Estimates, from a fitted model

# ML-estimated refractive index; ML-estimated enthalpy of formation [eV/atom]; ML-estimated bulk modulus B [gigapascals]
Pb₀.₅₅₂Mg₀.₂₇₃Ba₀.₀₁₇₅Mn₀.₁₅₇₅F₂, 1.65 -2.89 64
BaFeGe₂O₆, 1.83 -2.21 89
Fe₂Rb₂Cs₃Cl₉, 1.61 -1.92 17.1
NdSI₀.₇Br₀.₃, 2.32 -2.17 31.5
Te₆I₂O₁₁, 2.29 -1.00 36.8
Y₁₅PrO₂₄, 1.91 -3.93 146
W₃Ta₄Tb₂O₂₂, 2.16 -2.89 120
In₀.₇₇Ga₁.₂₃O₃, 1.97 -2.13 191
CaK₄SO₆, 1.55 -2.26 42.4
K5Al3H14, 1.65 -0.30 18.9
Ge₀.₉Si₀.₁Te, 5.21 -0.20 36.2
Mg₂.₉₄Fe₀.₀₆P₂O₈, 1.54 -2.98 90
CaNaF₃, 1.37 -3.72 57
Cs₃PS₄, 1.88 -1.27 16.1
RbSeO3F, 1.51 -1.46 17.6
CdH2Se2 (P-3m1), 2.25 -0.29 18.1
HZnSb3O9, 1.95 -1.56 144
HSiFeO4, 1.90 -2.17 111
Mg₂Na₆Si₄SeO₁₆, 1.54 -2.64 74
Na4Cu0.9Ni0.1TeO6, 1.79 -1.65 73
Al₃H₁₄Na₅, 1.69 -0.20 23.5
YSb₂Se₄Cl, 3.61 -0.95 36.2
O₂H₈SnCl₁.₅Br₄.₅ (Fm3̄m, cubic), 1.80 -0.79 11.9
Zr₀.₉Pr₀.₁O₁.₈₉₃ (Fm3̄m, cubic), 2.20 -3.81 186